Neural-network predictions.

## RbNaPaBr6 (P1)
ML-r2SCAN+U results
hole effective mass: 44 m0

## AgZnGeTe$_3$ (No. 14)
ML-r2SCAN results
hole effective mass: 0.80 m0

## NdMoO$_4$Br (No. 12)
ML-r2SCAN results
hole effective mass: 1.18 m0

## Ba$_2$CeThAs$_4$ (No. 74)
ML-r2SCAN+rVV10 results
hole effective mass: 0.70 m0

## BaCrHfO$_6$ (No. 62)
ML-r2SCAN results
hole effective mass: 3.3 m0

## C5H7N11O6 (P-1)
ML-r2SCAN+rVV10 results
hole effective mass: 10.9 m0

## BaSr$_4$ZnIn$_{12}$O$_{24}$ (No. 188)
ML-r2SCAN results
hole effective mass: 5.9 m0

## CaV$_2$Se$_2$F$_8$ (No. 2)
ML-r2SCAN+rVV10 results
hole effective mass: 3.02 m0